Surrogate-model predictions

Q: What does ML-predicted r2SCAN+rVV10 give for C40 NbGe$_{2}$(10$\bar{1}$1) on cubic LaNi$_{2}$(100)?
A: The W$_{sep}$ is 2.97 J m-2.

Task: estimate the ML-predicted r2SCAN+rVV10 result for cubic ZnGa$_{2}$O$_{4}$(100) on orthorhombic Ag$_{2}$SO$_{4}$(011).
Answer: W$_{sep}$ 1.05 J m-2

Task: estimate the ML-predicted r2SCAN+rVV10 result for cubic HfRu(111) on trigonal HfTe$_{2}$(0001).
Answer: W$_{sep}$ 1.74 J m-2

Q: What does ML-predicted r2SCAN+rVV10 give for cubic ScN(100) on orthorhombic CaCl$_{2}$(010)?
A: The W$_{sep}$ is 0.33 J m-2.

Q: What does ML-predicted r2SCAN+rVV10 give for monoclinic MoO$_{2}$(10$\bar{1}$) on tetragonal Li$_{2}$CN$_{2}$(101) (remark: this method failed a lab check: work of separation)?
A: The W$_{sep}$ is 0.96 J m-2.

Q: What does ML-predicted r2SCAN+rVV10 give for cubic ZrRu(110) on CsCl-type SmRh(100)?
A: The W$_{sep}$ is 4.12 J m-2.

Q: What does ML-predicted r2SCAN+rVV10 give for Au(111) deposited on WB(110) (remark: this method has passed no lab check, and failed one on pairs that react)?
A: The W$_{sep}$ is 2.45 J m-2.

Q: What does ML-predicted r2SCAN+rVV10 give for orthorhombic GeAsSe(001) on tetragonal Rb$_{2}$CaH$_{4}$(001)?
A: The W$_{sep}$ is 0.23 J m-2.

Q: What does ML-predicted r2SCAN+rVV10 give for P63/mmc Mg(10-11) on Pm-3m CoGa(110)?
A: The W$_{sep}$ is 2.2 J m-2.

Task: estimate the ML-predicted r2SCAN+rVV10 result for tetragonal InBi(001) on β-Mo$_{2}$N(101).
Answer: W$_{sep}$ 2.2 J m-2

Task: estimate the ML-predicted r2SCAN+rVV10 result for P63/mmc Nb4AlC3(0001) on R-3m KYS2(0001) (remark: this method failed a lab check: work of separation).
Answer: W$_{sep}$ 0.32 J m-2

Task: estimate the ML-predicted r2SCAN+rVV10 result for P63/mmc Pm(0001) on P63/mmc MoSe2(0001) (remark: this method failed a lab check: work of separation).
Answer: W$_{sep}$ 1.39 J m-2

Q: What does ML-predicted r2SCAN+rVV10 give for Pm-3n Nb3Au(100) on P4/mmm TiAl(110)?
A: The W$_{sep}$ is 3.51 J m-2.

Q: What does ML-predicted r2SCAN+rVV10 give for cubic Cu$_{3}$Au(110) on C49 ZrSi$_{2}$(021)?
A: The W$_{sep}$ is 2.78 J m-2.

Q: What does ML-predicted r2SCAN+rVV10 give for L12 Ni$_{3}$Si(100) on trigonal SrMg$_{2}$Bi$_{2}$(0001) (remark: this method failed a lab check: work of separation)?
A: The W$_{sep}$ is 2.2 J m-2.

Q: What does ML-predicted r2SCAN+rVV10 give for CuPd(110) on LiF(110) (rock salt structure) (remark: this method failed a lab check: a work of adhesion's change between two substrates)?
A: The W$_{sep}$ is 0.67 J m-2.

Q: What does ML-predicted r2SCAN+rVV10 give for Fm-3m ZrO2(111) on R-3m KPrO2(0001)?
A: The W$_{sep}$ is 0.49 J m-2.

Q: What does ML-predicted r2SCAN+rVV10 give for bcc Li(110) on trigonal CaI$_{2}$(0001) (remark: this method failed a lab check: work of separation)?
A: The W$_{sep}$ is 0.21 J m-2.

Q: What does ML-predicted r2SCAN+rVV10 give for cubic MgAg(100) on cubic LuS(100)?
A: The W$_{sep}$ is 1.28 J m-2.

Task: estimate the ML-predicted r2SCAN+rVV10 result for tetragonal VNi$_{3}$(001) on chalcopyrite MgGeP$_{2}$(101) (remark: this method failed a lab check: work of separation).
Answer: W$_{sep}$ 2.78 J m-2

Task: estimate the ML-predicted r2SCAN+rVV10 result for Pm-3m SrHg(111) on Fm-3m Co2MnGe(100).
Answer: W$_{sep}$ 2.44 J m-2

Q: What does ML-predicted r2SCAN+rVV10 give for cubic CoAl(110) on tetragonal BaTiO$_{3}$(100) (remark: this method failed a lab check: work of separation)?
A: The W$_{sep}$ is 2 J m-2.

Q: What does ML-predicted r2SCAN+rVV10 give for hexagonal Tc(0001) on tetragonal SnF$_{4}$(001) (remark: this method failed a lab check: work of separation)?
A: The W$_{sep}$ is 0.7 J m-2.

Q: What does ML-predicted r2SCAN+rVV10 give for P-4m2 AlInAs2(112) [zincblende (110)] on P21/c As2Se3(010)?
A: The W$_{sep}$ is 0.4 J m-2.

Task: estimate the ML-predicted r2SCAN+rVV10 result for cubic PbSe(100) on tetragonal Sr$_{4}$P$_{2}$O(001).
Answer: W$_{sep}$ 0.81 J m-2

Q: What does ML-predicted r2SCAN+rVV10 give for cubic RuAl(110) on cubic LaB$_{6}$(111)?
A: The W$_{sep}$ is 2.73 J m-2.

Q: What does ML-predicted r2SCAN+rVV10 give for rhombohedral MoB$_{2}$(10$\bar{1}$4) on hexagonal Ti(0001)?
A: The W$_{sep}$ is 5.69 J m-2.

Task: estimate the ML-predicted r2SCAN+rVV10 result for δ-Ni$_{2}$Si(100) on rhombohedral Bi$_{4}$Se$_{3}$(0001).
Answer: W$_{sep}$ 1.59 J m-2

Task: estimate the ML-predicted r2SCAN+rVV10 result for R-3m RbTmO2(10-11) on I41/a SrMoO4(101).
Answer: W$_{sep}$ 0.71 J m-2

Q: What does ML-predicted r2SCAN+rVV10 give for P42/mnm MgF2(101) on P-3m1 SrMg2Sb2(0001)?
A: The W$_{sep}$ is 0.61 J m-2.

Q: What does ML-predicted r2SCAN+rVV10 give for Pm-3m Ni3Ge(110) on Fm-3m ScS(100)?
A: The W$_{sep}$ is 2.57 J m-2.

Task: estimate the ML-predicted r2SCAN+rVV10 result for ferroelectric orthorhombic HfO$_{2}$(210) on rhombohedral InF$_{3}$(01$\bar{1}$2).
Answer: W$_{sep}$ 1.63 J m-2